Note: every value here is a machine-learned estimate of the named method's result; none was calculated or measured. Some random noise has been added.

In ML-estimated HSE06 hybrid DFT, the neutral-interstitial binding energy associated with diamond cubic Si (Fd-3m, no. 227) containing an interstitial N atom attached to a single Sb3V defect is 1.0 eV.
The ML-estimated HSE06 hybrid DFT functional places the total vacancy-dopant binding energy for the Mg3SiV cluster in diamond-cubic Ge (Fd-3m) (remark: all defects neutral) at about 3.5 eV.
Going by ML-estimated HSE06 hybrid DFT, the binding energy of the complex for neutral pair from neutral constituents (isolated defects minus complex) for a Mg_Si-Feᵢ pair in zinc blende Si₀.₅Ge₀.₅ (ordered mixed crystal) should be about 1.8 eV.
The ML-estimated HSE06 hybrid DFT data give the total neutral-cluster binding energy for the BeMg2V cluster in diamond cubic elemental silicon (Fd-3m, cubic) as about 5.2 eV.
With exchange and correlation described by ML-estimated HSE06 hybrid DFT, the complex binding energy (neutral defects, positive if bound) for the Mn–Ti complex (Mn_Si–Tiᵢ) in Si-I is about 2.5 eV.
The association energy (neutral defects, positive means attraction) for the Na–Na complex (Na_Si–Na_i) in zincblende Si0.5Ge0.5 (an ordered alloy), according to ML-estimated HSE06 hybrid DFT, is 2.0 eV.
Property: cluster binding energy (isolated neutral vacancy and dopants minus the neutral cluster); system: a vacancy whose nearest neighbours include one Mg and one Be in diamond cubic Si (Fd-3m); ML-estimated HSE06 hybrid DFT value: 3.6 eV.
Method: ML-estimated HSE06 hybrid DFT; property: complex binding energy (neutral pair from neutral constituents, positive if bound); structure: a defect pair of an interstitial copper atom and a magnesium-on-germanium substitution in zinc-blende Si0.5Ge0.5 (alloy with ordered site occupancy); value: 2.1 eV.
We consider a nearest-neighbor In_Ge–Nᵢ pair in diamond-cubic Ge, for which the ML-estimated HSE06 hybrid DFT association energy (positive = bound) for neutral defects is 1.0 eV.
For substitutional strontium neighboring an oxygen interstitial defect (Sr_Si–Oᵢ) in elemental silicon, the binding energy E_b (energy released on pairing) for neutral defects at the ML-estimated HSE06 hybrid DFT level of theory is 1.4 eV.
Result for diamond-cubic Ge containing a single Fe interstitial attached to a vacancy decorated with two B on adjacent substitutional sites, ML-estimated HSE06 hybrid DFT level, incremental binding energy (separate cluster and interstitial minus the combined complex, all neutral): 3.87 eV.
We consider Zr on Si's site next to interstitial Pd in zinc-blende SiGe (F-43m, an ordered alloy), for which the ML-estimated HSE06 hybrid DFT binding energy (positive if they attract) (between neutral defects) is 1.6 eV.
In the case of an O–Au defect pair (O_Si–Au_Si) in zinc-blende Si0.5Ge0.5 (ordered arrangement of the alloy atoms), the E_bind (neutral pair from neutral constituents, positive = bound) from ML-estimated HSE06 hybrid DFT is 1.14 eV.
For a monovacancy with two Be and one C substituted in its first shell in diamond cubic Si (remark: all defects neutral), the ML-estimated HSE06 hybrid DFT overall binding energy is 3.5 eV.
